These notes report only estimates from a machine-learned model of what the named methods would give, not calculations or measurements. Some random noise has been added.

For the nearest-neighbour pair of a single Sc interstitial and the Pt-on-Zr substitution in HfZrO4, the binding energy (drop in energy from two distant neutral defects to one neutral pair) expected from estimated HSE06 is 6.6 eV.
For the defect-pair binding energy for Bi occupying one N site and substitutional H on the N site side by side in GaN (remark: all defects neutral), the estimated HSE06 value is 0.9 eV.
For interstitial Pd as a nearest neighbour of Re on the In sublattice in In2O3 (Ia-3), the estimated HSE06 neutral complex binding energy is 0.5 eV.
The complex binding energy (sum of the two neutral formation energies minus that of the neutral pair) for an interstitial Pd atom and a single P atom replacing O on neighbouring sites in bixbyite Sc2O3, according to estimated HSE06, is about 4.05 eV.
With exchange and correlation described by estimated HSE06, the binding energy for fluorite CaF2 containing the P_Ca substitutional defect and a single Cd atom replacing Ca as nearest neighbours (remark: all defects neutral) is 1.0 eV.
Estimated HSE06 puts the neutral-pair binding energy for a complex of an interstitial B atom and the P_O substitutional defect at nearest-neighbour separation in Hf0.5Zr0.5O2 in hafnia's polar orthorhombic form, with Hf and Zr in alternate (001) planes at 3.29 eV.
[estimated HSE06] The neutral binding energy (referenced to the two isolated neutral defects, positive if pairing is favoured) for Bi on the As sublattice in the first coordination shell of the Si-on-As substitution in GaAs is about 0.0 eV.
The neutral-state binding energy for TiO2 (I41/amd) containing the W_i defect and substitutional C on the O site as nearest neighbours, according to estimated HSE06, is 5.0 eV.
The estimated HSE06 data give the binding energy (drop in energy from two distant neutral defects to one neutral pair) for Se at a site normally held by O in the first coordination shell of an interstitial Ag atom in rhombohedral LaAlO3 as 0.30 eV.
Estimated HSE06 puts the binding energy for a defect pair in rhombohedral LaAlO3 with an extra Zn atom between lattice sites next to the Re-on-La substitution (remark: all defects neutral) at 3.9 eV.
For reference, the estimated HSE06 defect-pair binding energy for a complex of an extra vanadium atom between lattice sites and an extra Zr atom between lattice sites at nearest-neighbour separation in zinc-blende GaP (remark: all defects neutral) is 1.52 eV.
In the estimated HSE06 description of the nearest-neighbour configuration of a single S interstitial and F substituting for O in bixbyite Y2O3, the defect-pair binding energy (all species neutral, positive for attraction) is 3.75 eV.
If you need the neutral-state binding energy for S substituting for O as a nearest neighbour of the V_Sn defect in rutile SnO2, estimated HSE06 gives about 6.2 eV.
Result for the 1NN complex of one vanadium atom in an interstitial position with Ti substituting for Sn in litharge-type SnO, estimated HSE06 level, association energy (energy released on pairing, with all species neutral): -0.6 eV.
Within estimated HSE06, the pairing energy (isolated neutral defects minus neutral pair, positive if bound) for an interstitial Ta atom in the first coordination shell of C occupying one Zn site in zinc-blende ZnSe comes to 5.5 eV.
Using estimated HSE06, we find that the neutral binding energy (referenced to the two isolated neutral defects, positive if pairing is favoured) for the O interstitial directly beside substitutional Al on the Si site in hafnon, HfSiO4 is about 1.19 eV.
